Compound; Space group; Case; Theory; Remark; Result
Cu1 Ni1 S4 Y1; #11; -; ML-HSE06; -; predicted electronic band gap 0.1 eV
AlN(0001)B/Ge(100); -; -; ML-r²SCAN+rVV10 with HSE06 band edges; -; hole barrier from the film into the substrate -3.3 eV
I2 Na4 Te1; #139; -; ML-HSE06; -; predicted electronic band gap 3.1 eV
Be4 Hg1 S8 Zn3; #111; carriers: holes; ML-HSE06 with spin-orbit coupling where it matters, averaged at 300 K, over all directions; -; avg. m_h* at the HSE06 level 0.8 mₑ
amorphous silicon-arsenic-selenium (11 at.% Si, 35 at.% As and 54 at.% Se); -; -; ML-r²SCAN+rVV10; a learned potential made the glass; energy of formation -0.1 eV/atom
MoSSe monolayer (Se side down)/In(101); -; -; ML-r²SCAN+rVV10; -; unrelaxed work of separation W_sep 0.4 J/m^2
LaVGaMo3C4; P-3m1; -; ML-PBEsol; -; shear modulus of elasticity 110 GPa
ordered Zn0.25Mg0.75S; #160; Zn(S); ML-r²SCAN with HSE06 band edges; further charges may be stable; ε(+1/0) − E_v 2.5 eV
Fe6 Mn2 Sr6 V1; #64; -; ML-r²SCAN; -; K_0 31 GPa
ordered Sn0.9375Si0.0625H4; #1; -; ML-r²SCAN; -; K_0 8 GPa
Cu1 Dy1 Pt2 Si2; #63; -; ML-r²SCAN; 4f levels left out; predicted electronic band gap 0.0 eV
Ag1 O5 Ti1 V1; #19; -; ML-HSE06; -; predicted electronic band gap 3.1 eV
Br4 Cl6 F5 Fr2 K3 Sn5; #4; K(Sn); ML-r²SCAN with HSE06 band edges; further charges may be stable; ε(+1/0) − E_v 0.6 eV
C1 N2 Th4; #63; -; ML-r²SCAN; -; shear modulus of elasticity 62 GPa
high-barium disilicate; -; at 300 K; ML-r²SCAN; -; lattice thermal conductivity κ_pure of isotopically pure material 1.5 W m-1 K-1
Rh(111) on CaSnO3(001) (orthorhombic perovskite structure); -; -; ML-r²SCAN+rVV10 with HSE06 band edges; -; electron injection barrier 1.1 eV
C2 Cu1 Lu1 Zn2; #47; -; ML-r²SCAN; -; formation enthalpy -0.1 eV/atom
MnZr2In; P4/mmm; (100) surface; ML-r²SCAN+rVV10; -; surface energy γ 1.9 J/m^2
BiOBr monolayer/Ta2Se; -; -; ML-r²SCAN+rVV10 with HSE06 band edges; this method failed a lab check; electron injection barrier -0.4 eV
ordered Hg0.25Cd0.75Te; #115; Er(Cd); ML-HSE06; "further charges may be stable; 4f levels left out"; ε(+1/0) − E_v 1.1 eV
Cs1 Sc3 Te4; #166; -; ML-r²SCAN; -; shear modulus of elasticity 23 GPa
CuCr3VS8; R3m; -; ML-r²SCAN; without LO-TO splitting; highest optical phonon frequency at Γ 412 1/cm
amorphous silver-germanium-tellurium-selenium (3 at.% Ag, 34 at.% Ge, 47 at.% Te and 16 at.% Se); -; -; ML-r²SCAN with HSE06's shift; "a learned potential made the glass; this method failed a lab check"; predicted Tauc band gap 0.5 eV
Al3 La12 Sc1; #123; -; ML-r²SCAN; -; Drude plasma frequency 3.0 eV